ML-r2SCAN meta-GGA gives the (0001) surface of hexagonal Au3Sn (P63/mmc, No. 194) a specific surface energy of 0.62 J m⁻².

ML-r2SCAN meta-GGA predicts that the (10-1) surface of monoclinic sodium zirconate (C2/c, No. 15) has a specific surface energy of 0.77 J m⁻².

ML-DFT (PBEsol) gives the (001) surface of orthorhombic ZrMnSi (Cmcm, No. 63) a specific surface energy of 2.44 J m⁻².

ML-r2SCAN meta-GGA predicts that the (0001) surface of rhombohedral Eu3MnO6 (R-3, No. 148) has a specific surface energy of 0.97 J m⁻².

ML-r2SCAN meta-GGA gives the (11-20) surface of trigonal CsCdAsO4 (P3m1, No. 156) a specific surface energy of 0.46 J m⁻².

ML-r2SCAN meta-GGA gives the (010) surface of BaSrPtAg (Amm2) a specific surface energy of 0.46 J m⁻².

ML-r2SCAN meta-GGA predicts that the (10-14) surface of rhombohedral Pd3AuBi2W6 (R-3, No. 148) has a specific surface energy of 1.16 J m⁻².

ML-r2SCAN meta-GGA predicts that the (201) surface of orthorhombic BaZn2As2 (Pnma, No. 62) has a specific surface energy of 0.65 J m⁻².

ML-r2SCAN meta-GGA gives the (01-12) surface of trigonal KY2S3 (P-3m1, No. 164) a specific surface energy of 0.51 J m⁻².

ML-r2SCAN meta-GGA gives the (013) surface of orthorhombic RbMgGaF6 (Imma, No. 74) a specific surface energy of 0.66 J m⁻².

ML-r2SCAN meta-GGA gives the (100) surface of tetragonal Tc2Ga3Si (P4mm, No. 99) a specific surface energy of 1.66 J m⁻².

ML-r²SCAN+rVV10 gives the (11-20) surface of CsCu2VSe4 (R-3m) a specific surface energy of 0.34 J m⁻².